# Estimates from a network trained on simulations for real and hypothetical materials (not simulated directly)

When a-Fe–Mo–Si–B (35 at.% Fe, 14 at.% Mo, 41 at.% Si and 10 at.% B) is calculated with ML-r2SCAN (remark: a learned potential made the glass), the ρ is 6.3 g/cm³.

We ran ML-r2SCAN on Zr–Ta metallic glass (86 at.% Zr and 14 at.% Ta) (remark: a learned potential made the glass) and found that its ρ is 7.7 g/cm³.

We ran ML-r2SCAN+rVV10 on a-ZnGeHfOx (Zn:Ge:Hf = 47:36:17) (remark: a learned potential made the glass) and found that its ρ is 5.9 g/cm³.

When a-P–Te (41 at.% P and 59 at.% Te) is calculated with ML-r2SCAN+rVV10 (remark: a learned potential made the glass), the ρ is 4.8 g/cm³.

We ran ML-r2SCAN on amorphous Cu54W17Ta17Cr12 (remark: a learned potential made the glass) and found that its ρ is 12.4 g/cm³.

When a-SiZnOx (Si:Zn = 67:33) is calculated with ML-r2SCAN+rVV10 (remark: a learned potential made the glass), the ρ is 3.0 g/cm³.

When amorphous hafnium silicon aluminum oxide (Si/(Hf+Si+Al) = 0.12, Al/(Hf+Si+Al) = 0.04) is calculated with ML-r2SCAN+rVV10 (remark: a learned potential made the glass), the ρ is 8.4 g/cm³.

We ran ML-r2SCAN+rVV10 on a-ZrAlLaOx (Zr:Al:La = 69:26:5) (remark: a learned potential made the glass) and found that its ρ is 5.1 g/cm³.

We ran ML-r2SCAN+rVV10 on amorphous Sb91B5Al4 oxide (remark: a learned potential made the glass) and found that its ρ is 5.5 g/cm³.

When a-AlHfLaOx (Al:Hf:La = 56:27:17) is calculated with ML-r2SCAN+rVV10 (remark: a learned potential made the glass), the ρ is 5.7 g/cm³.

When amorphous hafnium strontium oxide (Sr/(Hf+Sr) = 0.17) is calculated with ML-r2SCAN+rVV10 (remark: a learned potential made the glass), the ρ is 8.5 g/cm³.

We ran ML-r2SCAN+rVV10 on a-AlGeOx (Al:Ge = 71:29) (remark: a learned potential made the glass) and found that its ρ is 3.7 g/cm³.

When a-BPSiAlOx (B:P:Si:Al = 56:23:12:9) is calculated with ML-r2SCAN+rVV10 (remark: a learned potential made the glass), the ρ is 2.1 g/cm³.

We ran ML-r2SCAN+rVV10 on a-BSrOx (B:Sr = 71:29) (remark: a learned potential made the glass) and found that its ρ is 3.1 g/cm³.

We ran ML-r2SCAN on Fe–Y–P metallic glass (64 at.% Fe, 22 at.% Y and 14 at.% P) (remark: a learned potential made the glass) and found that its ρ is 6.1 g/cm³.

When amorphous Zn56In22Cu12Si10 oxide is calculated with ML-r2SCAN+rVV10 (remark: a learned potential made the glass), the ρ is 5.6 g/cm³.

When a-Ge–Si–Te (18 at.% Ge, 45 at.% Si and 37 at.% Te) is calculated with ML-r2SCAN+rVV10 (remark: a learned potential made the glass), the ρ is 4.3 g/cm³.

We ran ML-r2SCAN+rVV10 on a-Si-Mg-Y-O-N (cation ratio Si:Mg:Y = 71:24:5, N/(N+O) = 0.35) (remark: a learned potential made the glass) and found that its ρ is 2.9 g/cm³.

We ran ML-r2SCAN+rVV10 on a-MgHfZrOx (Mg:Hf:Zr = 50:30:20) (remark: a learned potential made the glass) and found that its ρ is 6.0 g/cm³.

We ran ML-r2SCAN+rVV10 on a-Sc–Se–S (7 at.% Sc, 77 at.% Se and 16 at.% S) (remark: a learned potential made the glass) and found that its ρ is 3.9 g/cm³.

We ran ML-r2SCAN+rVV10 on a-HfAlNbZrOx (Hf:Al:Nb:Zr = 49:19:17:15) (remark: a learned potential made the glass) and found that its ρ is 7.0 g/cm³.

When a-Ge–Si–Te (22 at.% Ge, 40 at.% Si and 38 at.% Te) is calculated with ML-r2SCAN+rVV10 (remark: a learned potential made the glass), the ρ is 4.4 g/cm³.

We ran ML-r2SCAN on Fe–Zr–Ti metallic glass (78 at.% Fe, 12 at.% Zr and 10 at.% Ti) (remark: a learned potential made the glass) and found that its ρ is 7.2 g/cm³.

When a-ZnSiOx (Zn:Si = 51:49) is calculated with ML-r2SCAN+rVV10 (remark: a learned potential made the glass), the ρ is 3.6 g/cm³.